A fitted model's guesses for possibly hypothetical materials (not calculations):

compound, theory, remark, result
Ru2P/InGaP2(001), ML-r2SCAN, -, areal energy density of the interface 0.67 J/m^2
Ir(001)/CaSnO3(001), ML-r²SCAN+rVV10, this method failed a lab check, work of separation W_sep 2.29 J/m^2